Values estimated by a neural network.

Calculations on BaSIr (P4/nmm) with ML-r2SCAN meta-GGA yield a width of the hyperbolic frequency range of 0.214 eV.
With ML-r2SCAN meta-GGA, we obtain for UB (Pnma) a width of the hyperbolic frequency range of 0.000 eV.
Calculations on Rh$_{4}$NiTa (Cmmm) with ML-r2SCAN meta-GGA yield a width of the hyperbolic frequency range of 0.000 eV.
With ML-r2SCAN meta-GGA, we obtain for Al$_{6}$AuGd$_{2}$Si$_{4}$ (R-3m) a width of the hyperbolic frequency range of 0.297 eV.
Calculations on HfMg2ScCd2 (P-1) with ML-r2SCAN meta-GGA yield a width of the hyperbolic frequency range of 0.000 eV.
Calculations on La2Sr4GaGe3 (P-4m2) with ML-r2SCAN meta-GGA yield a width of the hyperbolic frequency range of 0.048 eV.
Calculations on MgSi (Pnma) with ML-r2SCAN meta-GGA yield a width of the hyperbolic frequency range of 0.000 eV.
Calculations on Ca3Al2In2Ir4 (C2/m) with ML-r2SCAN meta-GGA yield a width of the hyperbolic frequency range of 0.000 eV.
With ML-r2SCAN meta-GGA, we obtain for Pt$_{3}$GaAlHf$_{3}$ (Pc) a width of the hyperbolic frequency range of 0.000 eV.
With ML-r2SCAN meta-GGA, we obtain for Zn5Au2Ga5 (C2/m) a width of the hyperbolic frequency range of 0.000 eV.
Calculations on SiPdPt (Pnma) with ML-r2SCAN meta-GGA yield a width of the hyperbolic frequency range of 0.000 eV.
With ML-r2SCAN meta-GGA, we obtain for Y2Pd9Pt (P4/mmm) a width of the hyperbolic frequency range of 0.000 eV.
Calculations on Cu$_{2}$MgLa$_{2}$ (Cmmm) with ML-r2SCAN meta-GGA yield a width of the hyperbolic frequency range of 0.000 eV.
With ML-r2SCAN meta-GGA, we obtain for Pt$_{4}$ZrAl (C2/m) a width of the hyperbolic frequency range of 0.000 eV.
With ML-r2SCAN meta-GGA, we obtain for Y$_{3}$CoSi$_{4}$Ni$_{4}$Ag$_{2}$ (C2/m) a width of the hyperbolic frequency range of 0.000 eV.
Calculations on RhVAlNb (Pmmm) with ML-r2SCAN meta-GGA yield a width of the hyperbolic frequency range of 0.000 eV.